Estimated by a model fitted to DFT

Li(110) [Im-3m] deposited on NiSb(0001) [P63/mmc]
functional: surrogate r2SCAN+rVV10
work of separation: 2.32 J m⁻²

W5Si3(100) [I4/mcm] deposited on Pd2B(010) [Pnnm]
functional: surrogate r2SCAN+rVV10
work of separation: 3.48 J m⁻²

P-3m1 Ta2C(0001) on I4/mmm TiGa3(001)
functional: surrogate r2SCAN+rVV10
work of separation: 4.62 J m⁻²

Pm-3m Ni3Ge(111) on Fm-3m DyH2(111)
functional: surrogate r2SCAN+rVV10
work of separation: 2.37 J m⁻²